Rough figures, taken from calculations and perturbed at random.

Here the electron barrier from the lower sheet into the upper for a MoSe$_{2}$/BiTeBr heterobilayer is given by approximate r2SCAN+rVV10 with HSE06 band edges as about 1.7 eV.
The transition level below conduction band (-2/-3) obtained with approximate hybrid DFT (HSE06) for Ca on Hf's site next to Nb on Hf's site in monoclinic HfO2 (P21/c) is about 0.60 eV.
Q: What is the approximate r2SCAN (Ansatz, relaxing) segregation energy per defect for a Σ = 5 (310) iridium grain boundary with silicon segregated to the tight substitutional site? A: 0.39 eV.
[approximate hybrid DFT (HSE06)] The binding energy (positive if they attract) (between neutral defects) for C on P's site next to a vacancy of P in zinc-blende InP (F-43m) is about 2.18 eV.
The predicted hole barrier from the lower sheet into the upper for a Bi$_{2}$Te$_{2}$Se/GaS heterobilayer (remark: this method failed a lab check: barrier for holes), using approximate r2SCAN+rVV10 with HSE06 band edges, is -1.03 eV.
Entry for the junction between GaAs$_{0.875}$P$_{0.125}$ and AlAs$_{0.875}$P$_{0.125}$ (substrate: AlAs$_{0.875}$P$_{0.125}$(001)): approximate HSE06 + spin-orbit coupling hole barrier from the first layer into the second = about 0.7 eV.
Method: approximate hybrid DFT (HSE06); property: top of the highest hop in which the guest moves; structure: vacancy-mediated N diffusion on the O sublattice in monoclinic zirconia (1+ charge state); value: 2.03 eV.
The approximate DFT (r2SCAN) migration barrier (in all three dimensions) for vacancy-mediated vanadium diffusion on the Ag sublattice in fcc silver is about 0.49 eV.
What does approximate hybrid DFT (HSE06) give for the transition level above valence band (0/-1) of the complex formed by a La vacancy and Al-site Si (V$_{La}$–Si$_{Al}$) in rhombohedral lanthanum aluminate (remark: the host may rearrange around Si_Al–v_La(0))? about 1.08 eV.
For the complex formed by Zr-site Ti and Zr-site Ca (Ti$_{Zr}$–Ca$_{Zr}$) in monoclinic zirconia (P2$_{1}$/c, no. 14) (remark: the host may rearrange around Ca_Zr–Ti_Zr(0)), we find the approximate hybrid DFT (HSE06) transition level below conduction band (0/-2) to be 3.94 eV.
As for hexagonal Nb$_{4}$AlC$_{3}$(0001) on top of cubic RbF(100) (remark: this method failed a lab check: a barrier's change between two metals on one substrate), the electron barrier with approximate r2SCAN+rVV10 with HSE06 band edges comes out at about 0.92 eV.
The valence offset (film less substrate) that approximate r2SCAN+rVV10 with HSE06 band edges assigns to the trigonal SrMg$_{2}$Bi$_{2}$(0001)/monoclinic Bi$_{2}$Se$_{3}$O$_{10}$(100) heterojunction is 3.52 eV.
The free energy of segregation to grain boundaries obtained with approximate DFT (r2SCAN) for Ru in hcp Co at 450 K is about 0.19 eV.
The value we adopt for the approximate r2SCAN+rVV10 with HSE06 band edges electron barrier of Al(111) on MgF2(101) (rutile structure) is 3.0 eV.
